Estimates from a network trained on simulations for possibly hypothetical materials (not simulated directly)

With ML-r²SCAN+rVV10, we obtain for Al₅CuTeS₇ in P3̄m1, no. 164 an estimated electronic band gap of 1.0 eV.